ML-HSE06 gives monoclinic strontium dichromate [C2/c] an estimated band gap of 4.1 eV.